Estimated by a model fitted to DFT

compound, symmetry, system, theory, migration barrier [eV]
rhombohedral lithium tantalate (LiTaO₃), "R3c, No. 161", "interstitial Zr diffusion, rhombohedral, doubly positive", ML-predicted r2SCAN meta-GGA, 2.25
hexagonal silicon carbide (SiC), "P6₃mc, No. 186", "vacancy-assisted diffusion of substitutional Na on Si sites, 4H, singly positive", estimated r2SCAN meta-GGA, 4.44
hexagonal silicon nitride (Si₃N₄), "P6₃/m, No. 176", "interstitial Zr diffusion, β-phase, net charge +4", ML-predicted r2SCAN meta-GGA, 0.69
ZnSe, F-43m, "C migration by the vacancy mechanism, zinc-blende, on Se's site, paired with a vacancy of Se, charge 0", estimated r2SCAN meta-GGA, 2.03
silicon (Si), -, "interstitial Zr diffusion, net charge +4", surrogate r2SCAN meta-GGA, 1.78
tetragonal tin dioxide (SnO₂), "P4₂/mnm, No. 136", "interstitial Pd diffusion, rutile, singly positive", surrogate r2SCAN meta-GGA, 0.32
C, Fd-3m, "W migration by the interstitial mechanism, diamond-cubic, charge +2", ML-predicted r2SCAN meta-GGA, 3.94
monoclinic zirconia (ZrO₂), "P2₁/c, No. 14", "interstitial Au diffusion, monoclinic, singly positive", surrogate r2SCAN meta-GGA, 2.09
GaP, F-43m, "Pt migration by the interstitial mechanism, zinc-blende, charge 0", estimated HSE06 hybrid DFT, 0.7
rhombohedral lanthanum aluminate (LaAlO₃), "R3̄c, No. 167", "interstitial Sb diffusion, rhombohedral, net charge +5", ML-r2SCAN meta-GGA, 2.82
tetragonal titanium dioxide (TiO₂), "P4₂/mnm, No. 136", "vacancy-assisted diffusion of substitutional Cl on O sites, rutile, singly positive", estimated HSE06 hybrid DFT, 2.58
zinc telluride (ZnTe), -, "interstitial Mn diffusion, net charge 0", ML-r2SCAN meta-GGA, 0.48
trigonal lanthanum oxide (La₂O₃), "P3̄m1, No. 164", "interstitial Pd diffusion, hexagonal, triply positive", ML-predicted r2SCAN meta-GGA, 1.54